Estimates for ideal, clean interfaces

## LaAlO3(110) (Pm-3m) on ZnSe2(110) (Pa-3)
surrogate r2SCAN+rVV10 results
work of separation per unit area: 0.75 J/m²

## Hf5Te4(110) (I4/m) on Pd2Ge(11-21) (P-62m)
surrogate r2SCAN+rVV10 results
work of separation per unit area: 1.81 J/m²

## PtIn2(110) (Fm-3m) on Pt3Ge(112) (I4/mcm)
surrogate r2SCAN+rVV10 results
work of separation per unit area: 2.5 J/m²

## LaMg3(100) (Fm-3m) on YB2(11-20) (P6/mmm)
surrogate r2SCAN+rVV10 results
work of separation per unit area: 2.21 J/m²

## P63/mcm Ti5Si3(10-11) on P-3m1 Sc2C(0001)
surrogate r2SCAN+rVV10 results
work of separation per unit area: 2.69 J/m²

## WTe2(001) (Pmn21) on Al(100) (Fm-3m)
surrogate r2SCAN+rVV10 results
work of separation per unit area: 0.43 J/m²

## La(0001) (P63/mmc) on Al2O3(0001) (R-3c)
surrogate r2SCAN+rVV10 results
remark: this method failed a lab check: work of separation
work of separation per unit area: 2.02 J/m²

## Pd(110) (Fm-3m) on Rh(111) (Fm-3m)
surrogate r2SCAN+rVV10 results
work of separation per unit area: 3.66 J/m²

## P-3m1 BaMg2Bi2(0001) on P63/mmc LiNbO2(0001)
surrogate r2SCAN+rVV10 results
work of separation per unit area: 0.6 J/m²

## P-3m1 Ti2O(0001) on P63/mmc Zr(0001)
surrogate r2SCAN+rVV10 results
work of separation per unit area: 4.05 J/m²

## Tl(0001) (P63/mmc) on Ta5B6(111) (Cmmm)
surrogate r2SCAN+rVV10 results
work of separation per unit area: 1.91 J/m²

## Ca(001)/MgB-terminated MgB2(10−14) (aluminium diboride structure) stack
surrogate r2SCAN+rVV10 results
remark: this method has passed no lab check, and failed one on pairs that react
interface separation energy: 1.87 J/m²